Estimates, from a fitted model

For each compound: ML-estimated θ_D [K]; ML-estimated shear modulus [gigapascals]; ML-estimated volume per atom [Å³]; ML-estimated formation enthalpy [eV/atom]
Sc3Ga5 = 367 51 18.26 -0.67
SmIrSn = 236 45 21.4 -0.85
Na5Te3 = 201 12 29.8 -1.01
LaOIr = 254 57 16.98 -2.04
Ca0.92Ni4Sb2Sn10 = 256 40 21.8 -0.29
Zr0.6Sc0.4IrP = 330 100 15.22 -1.30
Fe2Ir9Mn = 364 160 13.81 -0.12
Hf0.5Zr0.5N0.935 = 484 160 11.87 -1.97
PrSeS = 275 37 23.8 -1.94
W0.97Mo0.03B2 (No. 194) = 640 220 8.87 -0.35
ZnCu2SnSe2S2 = 270 27 21.5 -0.53
CuK2InSe4 = 181 12 28.0 -0.85
PrGaNiN (No. 129) = 356 56 15.39 -0.92
LaYRh2P = 242 39 20.2 -1.09
Ce0.99Pr0.01Cd3 = 189 25 24.4 -0.31
Si2CuIr = 379 80 13.75 -0.40
TaSe0.3O1.7 = 338 72 13.29 -2.55
Co2Si4O = 544 90 12.56 -0.71
Nd2CdIrO6 (P21/c) = 343 49 13.10 -2.43
HfIr2Sb = 256 79 17.17 -0.73
In0.15Ga0.85 = 211 17 20.2 -0.02
RuO1.2Br0.8 = 252 30 16.61 -0.87
Ca21Sb18Ru4 = 246 28 28.0 -0.94
EuTlCu4 = 224 32 16.89 -0.18